Crystal & Space group & Case & Method & Remark & Result \\
\hline
tetragonal LaScIn & P4/nmm, no. 129 & - & ML-r2SCAN meta-GGA & - & estimated energy band gap 0.00 eV \\
glassy Sn-S-Se (28 at.% S and 25 at.% Se, balance Sn) & - & - & ML-r2SCAN meta-GGA & a learned potential made the glass & static relative permittivity 27.2 \\
amorphous Si74Sr26 oxynitride with 78% N & - & - & ML-r2SCAN with HSE06's shift & a learned potential made the glass; this method failed a lab check & estimated optical band gap (Tauc) 4.34 eV \\
monoclinic Cu₅TaO₆(100) surface & C2/m, no. 12 & - & ML-r2SCAN+U+rVV10 & - & E_vac − E_VBM 5.47 eV \\
Fm-3m Cu(111) on P4/nmm LaCuOSe(101), fit 2 & - & - & ML-r2SCAN+rVV10 with HSE06 band edges & this method failed a lab check & n-SBH 1.59 eV \\
TaIr/ZnO (0001̄) & - & - & ML-r2SCAN meta-GGA & - & areal energy density of the interface -0.09 J/m2 \\
InAlSb (In content 81.25%)–InSb heterointerface (substrate: InAs(001)) & - & - & ML-HSE06+SOC & this method failed a lab check & ΔEc (InSb relative to In₀.₈₁₂₅Al₀.₁₈₇₅Sb) -0.22 eV \\
rhombohedral BaTiO₃ (112̄0) grown on monoclinic SrAl₄O₇ (100) & - & - & ML-r2SCAN+rVV10 & this method failed a lab check & interfacial work of separation 1.33 J/m2 \\
rhombohedral Y₃O₃Se & R3̄, no. 148 & - & ML-HSE06 hybrid DFT & - & electronic contribution to the dielectric constant 6.05 \\
hexagonal Zr₆NiCo₂ & P6̄2m, no. 189 & - & ML-PBEsol+SOC & - & electron-phonon resistivity at 300 K 109 micro-ohm cm \\
MgTi in contact with HfO₂, interfacial oxygen 7 nm⁻² & - & - & ML-r2SCAN meta-GGA & a learned potential made the glass; this method failed a lab check & Φm,eff 3.40 eV \\
In₀.₄₃₇₅Al₀.₃₁₂₅Ga₀.₂₅As₀.₄₃₇₅P₀.₅₆₂₅–In₀.₁₈₇₅Al₀.₃₁₂₅Ga₀.₅As heterointerface (substrate: GaAs(110)) & - & - & ML-HSE06+SOC & this method failed a lab check & ΔEv (In₀.₄₃₇₅Al₀.₃₁₂₅Ga₀.₂₅As₀.₄₃₇₅P₀.₅₆₂₅ relative to In₀.₁₈₇₅Al₀.₃₁₂₅Ga₀.₅As) -0.27 eV \\
Rb3VSe3S & Pnma & Gd on Rb's site & ML-r2SCAN+rVV10 with HSE06 band edges & further charges may be stable; 4f levels left out & (−1/0) charge transition level above the VBM 2.26 eV \\
tetragonal Mg₃CrSe₄(201) surface & P4̄m2, no. 115 & - & ML-r2SCAN+D4 & - & E_vac − EF 4.30 eV \\
Nb₀.₈Hf₀.₂O₂.₀₆N₀.₂₃ deposited on GaN & - & - & ML-r2SCAN with hybrid band edges & a learned potential made the glass; this method failed a lab check & electron injection barrier 0.63 eV \\
Y2MgGe2 & P4/mbm & (301) surface & ML-r2SCAN meta-GGA & - & surface energy σ 1.34 J/m2 \\